Estimates for ideal, clean interfaces

## film of hexagonal Zr3Al3C5(0001) on orthorhombic SiSe2(100)
ML-predicted r2SCAN+rVV10 results
remark: this method failed a lab check: work of separation
interface separation energy: 0.66 J/m²

## film of tetragonal Hf3Si2(110) on marcasite-type CuSe2(010)
ML-predicted r2SCAN+rVV10 results
interface separation energy: 4.56 J/m²

## P63mc PbI2(0001) on R-3m Sr2NI(10-14)
ML-predicted r2SCAN+rVV10 results
interface separation energy: 0.29 J/m²

## film of hexagonal LaZn5(11-21) on hexagonal TiSe(10-10)
ML-predicted r2SCAN+rVV10 results
interface separation energy: 1.5 J/m²

## film of tetragonal CsN3(110) on cubic Li2Te(111)
ML-predicted r2SCAN+rVV10 results
interface separation energy: 0.28 J/m²

## film of tetragonal Hf3Si2(111) on orthorhombic MoP2(010)
ML-predicted r2SCAN+rVV10 results
interface separation energy: 3.52 J/m²

## film of cubic GaN(111)A on rhombohedral NaScO2(0001)
ML-predicted r2SCAN+rVV10 results
interface separation energy: 1.04 J/m²

## film of B2 VTc(110) on cubic Tm2O3(110)
ML-predicted r2SCAN+rVV10 results
remark: this method failed a lab check: work of separation
interface separation energy: 2.31 J/m²

## P-43m Cu3TaTe4(100) on Ibam SiSe2(110)
ML-predicted r2SCAN+rVV10 results
interface separation energy: 0.34 J/m²

## film of orthorhombic PdGe(101) on tetragonal FeNi(100)
ML-predicted r2SCAN+rVV10 results
interface separation energy: 3.52 J/m²

## GaN(10−10)–La(001) interface
ML-predicted r2SCAN+rVV10 results
remark: this method failed its lab check
work of interfacial separation per unit area: 2.42 J/m²

## film of orthorhombic FeAl3Si2(001) on bcc Cr(100)
ML-predicted r2SCAN+rVV10 results
interface separation energy: 3.68 J/m²

## film of hexagonal K3As(0001) on trigonal TiS2(0001)
ML-predicted r2SCAN+rVV10 results
interface separation energy: 0.79 J/m²

## film of cubic Mg3NF3(100) on cubic CoAl2O4(100)
ML-predicted r2SCAN+rVV10 results
interface separation energy: 1.84 J/m²

## C2/m TaSb2(20-1) on Fd-3m HfW2(100)
ML-predicted r2SCAN+rVV10 results
interface separation energy: 3.25 J/m²

## film of TiSi2(010) [Cmcm] on orthorhombic Mo2C(111)
ML-predicted r2SCAN+rVV10 results
interface separation energy: 4.32 J/m²

## film of hexagonal Ru7B3(0001) on hexagonal Tc(0001)
ML-predicted r2SCAN+rVV10 results
interface separation energy: 5.43 J/m²

## film of cubic LuMg(100) on tetragonal ZrSiS(001)
ML-predicted r2SCAN+rVV10 results
interface separation energy: 2.39 J/m²

## Fe(110) on TiSi2(010) (C54 structure)
ML-predicted r2SCAN+rVV10 results
remark: this method has passed no lab check, and failed one on pairs that react
work of interfacial separation per unit area: 4.05 J/m²

## film of cubic Ir3Ge7(100) on skutterudite IrAs3(100)
ML-predicted r2SCAN+rVV10 results
remark: this method failed a lab check: work of separation
interface separation energy: 2.18 J/m²

## film of C15 ZrW2(110) on orthorhombic HfSi(110)
ML-predicted r2SCAN+rVV10 results
interface separation energy: 4.75 J/m²

## film of tetragonal HfH2(112) on hexagonal WS2(0001)
ML-predicted r2SCAN+rVV10 results
remark: this method failed a lab check: work of separation
interface separation energy: 1.03 J/m²

## film of AlB2-type YSi2(10-10) on orthorhombic PbBr2(001)
ML-predicted r2SCAN+rVV10 results
remark: this method failed a lab check: work of separation
interface separation energy: 0.37 J/m²

## film of FeB-type ZrGe(001) on α-Cr2O3(01-12)
ML-predicted r2SCAN+rVV10 results
remark: this method failed a lab check: work of separation
interface separation energy: 1.59 J/m²

## film of body-centered tetragonal In(101) on tetragonal TiAl(110)
ML-predicted r2SCAN+rVV10 results
interface separation energy: 2.03 J/m²

## film of tetragonal TiH2(101) on orthorhombic ScSi(001)
ML-predicted r2SCAN+rVV10 results
interface separation energy: 1.77 J/m²

## film of fcc Pt(110) on cubic CdTe(110)
ML-predicted r2SCAN+rVV10 results
remark: this method failed a lab check: work of separation
interface separation energy: 2.04 J/m²

## I-42m Cu2CdSiTe4(001) on F-43m CdS(100)
ML-predicted r2SCAN+rVV10 results
interface separation energy: 1.18 J/m²

## film of tetragonal WSi2(101) on orthorhombic YGe3(010)
ML-predicted r2SCAN+rVV10 results
interface separation energy: 2.43 J/m²

## film of C15 YRh2(110) on β-Ta2N(10-10)
ML-predicted r2SCAN+rVV10 results
interface separation energy: 3.97 J/m²

## film of cubic YPt3(110) on cubic ZrOS(110)
ML-predicted r2SCAN+rVV10 results
remark: this method failed a lab check: work of separation
interface separation energy: 2.18 J/m²

## film of rhombohedral CaCO3(0001) on orthorhombic Ca3VN3(010)
ML-predicted r2SCAN+rVV10 results
interface separation energy: 0.73 J/m²